# Approximate values from a learned model for real and hypothetical materials (not first-principles results)

ML-DFT (r2SCAN) predicts that Bi₄Nb₄O₁₅Cl₂ (P1̄, no. 2) (remark: without LO-TO splitting) has a top zone-centre optical mode of 912 cm^-1.
ML-DFT (r2SCAN) predicts that Sr₄Al₈Sb₆SeO₂₄ (I4̄3m, no. 217) (remark: without LO-TO splitting) has a top zone-centre optical mode of 930 cm^-1.
ML-DFT (r2SCAN) gives Cu4MoO5 (C2/m) (remark: without LO-TO splitting) a top zone-centre optical mode of 795 cm^-1.
ML-DFT (r2SCAN) predicts that K3Zn2F9 (I4/mmm) (remark: without LO-TO splitting) has a top zone-centre optical mode of 515 cm^-1.
ML-DFT (r2SCAN) predicts that Ba2BeB6O12 (R-3c) (remark: without LO-TO splitting) has a top zone-centre optical mode of 1563 cm^-1.
ML-DFT (r2SCAN) predicts that Ba₂GaO₃F (P4/nmm, no. 129) (remark: without LO-TO splitting) has a top zone-centre optical mode of 584 cm^-1.
ML-DFT (r2SCAN) predicts that Ce₃LuFe₁₆Sb₄₈ (P2/m, no. 10) (remark: without LO-TO splitting) has a top zone-centre optical mode of 265 cm^-1.
ML-DFT (r2SCAN) gives MgSi₂GeO₆ (R3, no. 146) (remark: without LO-TO splitting) a top zone-centre optical mode of 989 cm^-1.
ML-DFT (r2SCAN) predicts that Ca₈ZnGa₂ (C2/m, no. 12) (remark: without LO-TO splitting) has a top zone-centre optical mode of 212 cm^-1.
ML-DFT (r2SCAN) predicts that Y7Zn7CuNi31 (P-6m2) (remark: without LO-TO splitting) has a top zone-centre optical mode of 317 cm^-1.
ML-DFT (r2SCAN) predicts that CaAgF₃ (Pnma, no. 62) (remark: without LO-TO splitting) has a top zone-centre optical mode of 431 cm^-1.
ML-DFT (r2SCAN) gives IrSe₃ (P6₃/mmc, no. 194) (remark: without LO-TO splitting) a top zone-centre optical mode of 242 cm^-1.